Estimates from a network trained on simulations for known or invented materials (not simulated directly).

## rhombohedral Ru₂CoS₄ (space group R3m, No. 160)
ML-DFT-r2SCAN results
enthalpy of formation: -0.52 eV atom⁻¹